Machine-learning estimates for possibly hypothetical materials.

## Ag2CdSiTe4 (space group I-42m), Ca on Cd's site, in the growth that favours it most
ML-r2SCAN+rVV10 with HSE06 band edges results
remark: further charges may be stable
E_form (EF at midgap): 0.77 eV

## Cr2W2O9 (space group Pmmn)
ML-r²SCAN results
formation energy from the elements: -2.30 eV per atom

## GaIr2MnS4 (space group I-4)
ML-r²SCAN results
remark: without LO-TO splitting
top zone-centre optical mode: 383 1/cm

## AgFeLu2 (space group Fm-3m), neutral Fe vacancy, Fe-rich
ML-r²SCAN results
formation energy: 0.29 eV

## PdRbS3Th(20-1) surface (space group P2_1/m)
ML-r2SCAN+rVV10 results
E_surf: 0.43 J m⁻²

## Cu2GeS3 (space group Cmc2_1)
ML-r²SCAN results
effective mass of holes: 0.83 m0

## HgPb2S4Sr (space group I-42m)
ML-r²SCAN results
predicted band gap: 1.23 eV

## GaMnO4Sb (space group P2/c)
ML-r²SCAN results
predicted band gap: 1.46 eV

## HoRh2Si2 (space group I4/mmm)
ML-r2SCAN+rVV10 results
shear modulus: 102 GPa

## GeMnTe3O12 (space group P-1)
ML-r2SCAN+U results
predicted band gap: 1.49 eV

## TiO2(112) [I4_1/amd] deposited on CaFe2O4-type SrIn2O4(001)
ML-r2SCAN+rVV10 with HSE06 band edges results
barrier height for holes going from TiO2 to SrIn2O4: -0.14 eV

## AlCu3Nd3 (space group C2/m)
ML-r²SCAN results
remark: 4f levels left out
predicted band gap: 0.00 eV

## O9Te2W(101) surface (space group P4/nmm), from the bulk band edges
ML-HSE06 results
valence band maximum below the vacuum level: 9.26 eV

## Ca2O5Y2 (space group R-3m)
ML-r²SCAN results
effective mass of holes: 1.89 m0

## Ga4LiZr2(001) surface (space group I4/mmm)
ML-r²SCAN results
E_vac − EF: 3.46 eV

## FNSr (space group C2/m)
ML-r²SCAN results
remark: without LO-TO splitting
top zone-centre optical mode: 1539 1/cm

## Cu2S2SiTe2Zn (space group C2), P replacing Si
ML-r2SCAN with HSE06 band edges results
remark: further charges may be stable
ε(0/+1) − Ev: 0.83 eV

## PtSe2 monolayer/Zr(0001) interface
ML-r2SCAN+rVV10 results
Wad (unrelaxed): 3.23 J m⁻²

## Hf2S9Zr4 (space group Cmme)
ML-r2SCAN+rVV10 results
shear modulus: 52 GPa

## Be3MoN4 (space group Pmn2_1)
ML-r²SCAN results
static dielectric constant κ: 12.2

## C14H13N3OMo (space group P-3)
ML-r2SCAN+rVV10 results
electron effective mass: 7.1 m0

## cubic TmMg(100) with a cubic BaO(100) overlayer
ML-r2SCAN+rVV10 results
remark: this method failed a lab check
W_sep: 1.63 J m⁻²

## Br12CsFrK6Rb4 (space group P1)
ML-r2SCAN+rVV10 results
formation energy from the elements: -1.96 eV per atom

## β-Ga1.5Al0.5O3/β-AlInO3 heterostructure (substrate: β-Al0.25Ga1.75O3(−201))
an ML model of a dielectric-dependent hybrid + SOC results
remark: this method failed a lab check
barrier height for electrons going from β-Al0.5Ga1.5O3 to β-AlInO3: -0.10 eV

## amorphous Ta33As9Te58
ML-r2SCAN with HSE06's shift results
remark: a learned potential made the glass; this method failed a lab check
predicted optical band gap (Tauc): 1.43 eV

## monolayer GaTe on CoSi2(110)
ML-r2SCAN+rVV10 results
Wad (unrelaxed): 0.65 J m⁻²

## Sc3AgSn4Sb8Pd12Ru16 (space group I4/mmm), (100) surface
ML-r²SCAN results
E_surf: 1.40 J m⁻²

## MoO28Ti4V7 (space group R3)
ML-r²SCAN results
formation energy from the elements: -2.70 eV per atom

## LaHfCo6 (space group R3m), neutral La vacancy, La-rich
ML-r²SCAN results
formation energy: 1.56 eV

## V3Cr/a-Al2O3 interface
ML-r²SCAN results
remark: a learned potential made the glass; this method failed a lab check
effective work function: 3.86 eV

## F6NpSr (space group Fm-3m)
ML-r2SCAN+rVV10 results
predicted band gap: 2.09 eV

## N2Ni3OS (space group P4/m)
ML-r²SCAN results
bulk modulus B: 94 GPa